{"compound": "Ti2NbNi6Pd3N7", "space_group": "P21/m", "method": "ML-r2SCAN meta-GGA", "v_F,rms [×10⁵ m/s]": 2.4}
{"compound": "tetragonal CdFe2Ga", "space_group": "P4/mmm", "method": "ML-r2SCAN meta-GGA", "v_F,rms [×10⁵ m/s]": 4.9}
{"compound": "rhombohedral ScNi12B6", "space_group": "R-3m", "method": "ML-r2SCAN meta-GGA", "v_F,rms [×10⁵ m/s]": 2.9}
{"compound": "tetragonal Y2Pt4SAl3", "space_group": "P-4m2", "method": "ML-r2SCAN meta-GGA", "v_F,rms [×10⁵ m/s]": 4.9}
{"compound": "Cu3InSnSb", "space_group": "P21/m", "method": "ML-r2SCAN meta-GGA", "v_F,rms [×10⁵ m/s]": 9}
{"compound": "cubic LiCaAuZn", "space_group": "F-43m", "method": "ML-r2SCAN meta-GGA", "v_F,rms [×10⁵ m/s]": 8}
{"compound": "PdSnAs2", "space_group": "P1", "method": "ML-r2SCAN meta-GGA", "v_F,rms [×10⁵ m/s]": 5.6}
{"compound": "hexagonal BaY2Te3", "space_group": "P6_3/mmc", "method": "ML-r2SCAN+rVV10", "v_F,rms [×10⁵ m/s]": 4.9}
{"compound": "monoclinic Y6RuZn", "space_group": "Cm", "method": "ML-r2SCAN meta-GGA", "v_F,rms [×10⁵ m/s]": 1.8}
{"compound": "La8GaSn13", "space_group": "Cmmm", "method": "ML-r2SCAN meta-GGA", "v_F,rms [×10⁵ m/s]": 4.4}
{"compound": "monoclinic Sc2MnGe2", "space_group": "C2/c", "method": "ML-r2SCAN meta-GGA", "v_F,rms [×10⁵ m/s]": 2.0}
{"compound": "orthorhombic Ba12Hf3TiAg4", "space_group": "Amm2", "method": "ML-r2SCAN meta-GGA", "v_F,rms [×10⁵ m/s]": 1.6}